Output of a DFT surrogate for known or invented materials:

With ML-r²SCAN+rVV10, we obtain for C9H10ClNO3S [#2] (remark: without LO-TO splitting) a maximum zone-center phonon frequency (no LO-TO splitting) of 3217 cm-1. Calculations on amorphous Si73Sc15Y6N6 oxide with ML-r²SCAN (remark: a learned potential made the glass) yield a formation energy of -3.01 eV per atom.